Estimates, from a fitted model

For each compound: ML-estimated linear thermal expansion coefficient [10⁻⁶/K]; ML-estimated thermal conductivity k [W/(m K)]; ML-estimated bulk modulus [GPa]; ML-estimated formation enthalpy [eV/atom]; ML-estimated Debye temperature [K]
intermetallic Ce₃FeNi₅: 12.2 3.0 100 -0.35 206
Mg₀.₅₂Zn₀.₄₈O (magnesium zinc oxide): 7.5 15 130 -2.47 553
Li₂Ni₀.₁Mg₀.₉Ge (lithium nickel magnesium germanide): 23.4 1.9 44 -0.37 432
CaN (calcium nitride): 16.3 5.4 65 -0.83 457
Ir0.95Ni0.05: 6.8 90 340 0.04 393
Nb6FeSiC4: 8.2 15 230 -0.59 510
Ta0.98Zr0.02 (Im-3m): 6.6 52 190 -0.04 255
intermetallic Fe₀.₈₂Mn₀.₁₈: 12.1 32 140 0.01 443
K3Na2H5: 39.3 3.0 17 -0.29 361
CsCr3I9Br: 26.7 0.60 14 -0.80 131
Na₂LaScO₄ (sodium lanthanum scandium oxide): 14.4 2.8 90 -3.06 486
Cd0.99Mg0.01: 30.6 90 45 -0.03 205
Ca₀.₉₉Sr₀.₀₁CO₃: 20.6 2.0 70 -2.53 497
Ca4 N6 Si2 Zn1: 9.5 3.1 120 -1.24 559
Fe2PO4OH: 9.3 2.9 90 -1.91 448
intermetallic TbCo₃Sn: 12.6 7.9 120 -0.35 315